Q: What does ML-r2SCAN give for a-ZrO₂ covered by crystalline Hf₃Pd, interfacial oxygen 7 nm⁻² (remark: a learned potential made the glass)?
A: The ideal work of separation with unrelaxed surfaces is 4.0 J/m^2.

Q: What does ML-r2SCAN give for a-HfSiO₄ covered by Re₃Ti (remark: a learned potential made the glass)?
A: The ideal work of separation with unrelaxed surfaces is 2.2 J/m^2.

Q: What does ML-r2SCAN give for crystalline Mo3WC4 on amorphous SiO2 (remark: a learned potential made the glass)?
A: The ideal work of separation with unrelaxed surfaces is 0.5 J/m^2.

Task: estimate the ML-r2SCAN result for a-Al₂O₃ covered by Hf₃Lu (remark: a learned potential made the glass).
Answer: ideal work of separation with unrelaxed surfaces 3.9 J/m^2

Task: estimate the ML-r2SCAN result for Nb3Au on amorphous ZrO2 (remark: a learned potential made the glass).
Answer: ideal work of separation with unrelaxed surfaces 2.6 J/m^2

Task: estimate the ML-r2SCAN result for a-HfO₂ covered by Lu₃Zr (remark: a learned potential made the glass).
Answer: ideal work of separation with unrelaxed surfaces 4.1 J/m^2

Q: What does ML-r2SCAN give for a-HfO₂ covered by Ag₃Hf (remark: a learned potential made the glass)?
A: The ideal work of separation with unrelaxed surfaces is 1.6 J/m^2.

Task: estimate the ML-r2SCAN result for a-Al₂O₃ covered by crystalline Hf₃WC₄, interfacial oxygen 4.5 nm⁻² (remark: a learned potential made the glass).
Answer: ideal work of separation with unrelaxed surfaces 2.7 J/m^2

Task: estimate the ML-r2SCAN result for a-ZrO₂ covered by crystalline MoWC₂ (remark: a learned potential made the glass).
Answer: ideal work of separation with unrelaxed surfaces 1.5 J/m^2

Task: estimate the ML-r2SCAN result for a-Al₂O₃ covered by crystalline Nb₃Tl (remark: a learned potential made the glass).
Answer: ideal work of separation with unrelaxed surfaces 2.1 J/m^2

Q: What does ML-r2SCAN give for a-Al₂O₃ covered by Nb₃Ti (remark: a learned potential made the glass)?
A: The ideal work of separation with unrelaxed surfaces is 3.2 J/m^2.

Q: What does ML-r2SCAN give for a-ZrO₂ covered by Sb₃Zr (remark: a learned potential made the glass)?
A: The ideal work of separation with unrelaxed surfaces is 1.0 J/m^2.